formula; symmetry; case; functional; remark; result
RhSn2 on Si(111), with segregated Ti; -; -; ML-r²SCAN with HSE06 band edges; this method failed a lab check; Ec − EF at the interface 0.52 eV
amorphous La42Ta30Si28 oxide; -; -; ML-r²SCAN; a learned potential made the glass; energy of formation -3.31 eV/atom
Al3W2C4(10-10) surface; P63/mmc; -; ML-r²SCAN; -; r2SCAN-calculated carbon adsorption energy ΔE_C 1.97 eV
Th2Ge3(001) surface; I4/mmm; -; ML-RPBE; -; energy of hydrogen adsorption with the revised Perdew–Burke–Ernzerhof (RPBE) functional 0.07 eV
junction between GaAsSb (Sb content 75%) and AlGaSb (Al content 81.25%), (001) orientation, at the in-plane lattice constant of InAs; -; -; ML-HSE06+SOC; this method failed a lab check; valence-band offset (GaAs0.25Sb0.75 minus Al0.8125Ga0.1875Sb) 0.29 eV
VS3; P1; -; ML-r²SCAN; -; ε∞ (r2SCAN) 9.5
TaNi2 on SiGe(110); -; -; ML-r²SCAN with HSE06 band edges; this method failed a lab check; Ec − EF at the interface 0.65 eV
PrCrGe3; P63/mmc; -; ML-r²SCAN; -; electrical resistivity at 300 K 79 μΩ-cm
Ba2Gd2Cu2Ti2O11; C2; -; ML-r²SCAN; -; electron effective mass 1.57 m0
potassium nonahydridorhenate(VII); P-62m; -; ML-HSE06; -; predicted band gap 6.40 eV
amorphous SiO2–HfO2 dielectric stack incorporating a layer of Ti–Ag–O with cation fractions of 75% Ti and 25% Ag; -; -; ML-r²SCAN; "a learned potential made the glass; this method failed a lab check; the HfO2 is largely crystalline"; ΔVT -0.377 V
InSiTe; R-3m; V_In^0 center, In-rich regime; ML-r²SCAN; -; formation energy 2.04 eV
t-HfO2(001)/cubic Ge(100) heterojunction, lattice match 3; -; -; ML-r²SCAN+rVV10 with HSE06 band edges; -; valence-band offset (HfO2 minus Ge) -4.69 eV
BiK3F8; C2/c; V_K^0 center, K-rich regime; ML-r²SCAN; -; formation energy 7.45 eV
Pd(111)/BaWO4(101) (scheelite type) stack; -; -; ML-r²SCAN+rVV10 with HSE06 band edges; -; Ec − EF at the interface 3.23 eV
Bi2O2Se; P-3m1; -; ML-HSE06; -; high-frequency dielectric constant 9.7
Co2Ca3Si2; Pbcm; -; ML-r²SCAN; -; plasma frequency 1.44 eV
TiNi on a CdZnTe2(110) substrate; -; -; ML-r²SCAN; -; interfacial energy per unit area (γ_int) 0.57 J/m2
crystalline AuMo–a-Al2O3 interface; -; -; ML-r²SCAN; "a learned potential made the glass; this method failed a lab check"; eWF 4.64 eV
mercury(II) iodide; P-3m1; -; ML-r²SCAN+U+rVV10 and PBEsol+U; -; static k value 14.6
Si4Te2Se5O5; R3; -; ML-r²SCAN+rVV10; without LO-TO splitting; highest Γ-point phonon frequency 1074 cm^-1
copper; Fm-3m; Ru in dilute solid solution; ML-r²SCAN; -; solution enthalpy referenced to the pure solute element 1.06 eV
AlHgBa; Pnma; -; ML-r²SCAN; -; plasma frequency 2.89 eV
AgZn3Y3; Pmmn; -; ML-r²SCAN; -; plasma frequency 2.91 eV
Rh2NiBi3; P4/mmm; -; ML-r²SCAN; -; plasma frequency 4.66 eV
orthorhombic Ni2Si(100)/tetragonal Ag2BaGeS4(001); -; -; ML-r²SCAN+rVV10 with HSE06 band edges; this method failed a lab check; Ec − EF at the interface 0.88 eV
Zn4Ac3YO10(001) surface; P1; -; ML-r²SCAN; -; E_surf 1.05 J/m2
amorphous Ga27Se65S8; -; -; an ML model of a learned potential; -; dens. 4.29 g/cm3
GaTc3Sr2(0001) surface; P63/mmc; -; ML-RPBE; -; energy of oxygen adsorption with the revised Perdew–Burke–Ernzerhof (RPBE) functional -0.94 eV
SiZr2; R-3m; (0001) surface; ML-r²SCAN+rVV10; -; work function Φ 4.23 eV
hexagonal Zr(0001)/monoclinic Ba2Bi2O5(100); -; -; ML-r²SCAN+rVV10 with HSE06 band edges; this method failed a lab check; Ec − EF at the interface 0.64 eV
Be4Ti3Si5; R-3m; -; ML-r²SCAN; -; electrical resistivity at 300 K 17.1 μΩ-cm